# Surrogate-model predictions for real and hypothetical materials

ErH2/ZnO(000-1) by ML-r²SCAN -> interface energy -5.36 J/m²
In0.75Ga0.25As/In0.375Al0.625As0.625P0.375 on InP(110) by ML-HSE06 + SOC (remark: this method failed a lab check) -> electron barrier from the first layer into the second 0.78 eV
2L-GeBi2Se4 by ML-r2SCAN+rVV10 (remark: this method failed a lab check) -> work of separation 0.302 J/m²
TiMnO3 [P63cm], (11-20) surface, from the bulk band edges by ML-HSE -> ionization energy 5.71 eV
CuAu6Al [I4/mmm], (116) surface by ML-r²SCAN -> work function 4.97 eV
(P,Mo)O_x-inserted amorphous SiO2/HfO2 (inserted cations: 75% P, 25% Mo) by ML-r²SCAN (remark: a learned potential made the glass; this method failed a lab check; the HfO2 is largely crystalline) -> threshold shift -0.457 V
B4GeO8 [P-62m], at 300 K by ML-r²SCAN -> isotopically pure lattice thermal conductivity 22.6 W/(m K)
ordered GeTe1.75S0.25(100) slab [Pa-3, no. 205], from the bulk band edges by ML-HSE -> ionization energy 5.22 eV
Sr2AuGe2 [C2/m] by ML-r²SCAN -> plasma frequency 2.65 eV
NbGe3(104) slab [P4/mmm, no. 123] by ML-RPBE -> adsorption energy of OOH by RPBE 2.88 eV
Sn47AuSi16 [I4/mmm, no. 139] by ML-r²SCAN -> predicted band gap 0.00 eV
Sc3In/ZnTe(110) by ML-r2SCAN with HSE06 band edges (remark: this method failed a lab check) -> electron barrier 0.72 eV
In0.125Al0.0625Ga0.8125As/In0.125Ga0.875As0.75Sb0.25 heterojunction, coherently strained to (110)-oriented MgS0.8125Se0.1875 by ML-HSE06 + SOC (remark: this method failed a lab check) -> electron barrier from the first layer into the second 0.07 eV
InAl2Sb3 [Cc, no. 9], Mg dopant on an Al site (Mg_Al) by ML-r2SCAN+rVV10 with HSE06 band edges (remark: further charges may be stable) -> transition level above valence band (0/-1) 0.02 eV
α-MnCl2·4H2O by ML-r2SCAN+U -> bulk modulus 25.7 GPa
fcc In, F at infinite dilution by ML-r²SCAN -> heat of solution from its element -1.57 eV